Q: What does ML-r²SCANh give for WBaO4 in I41/a?
A: The static dielectric constant is 9.

Task: estimate the ML-r²SCAN, quasi-harmonic to first order result for Ga16Ir7Zr6 in Fm-3m.
Answer: mean linear thermal expansion coefficient at room temperature from r2SCAN 10 10⁻⁶/K

Q: What does ML-r²SCAN with HSE06's shift give for amorphous Si63K26P11 oxide (remark: a learned potential made the glass; this method failed a lab check)?
A: The estimated optical band gap (Tauc) is 6.6 eV.

Task: estimate the ML-HSE06+SOC result for an In0.25Ga0.75As0.3125Sb0.6875/CdS0.875Se0.125 heterostructure grown on InP(001) (remark: this method failed a lab check).
Answer: conduction band discontinuity ΔEc (positive if higher in the second layer) -0.4 eV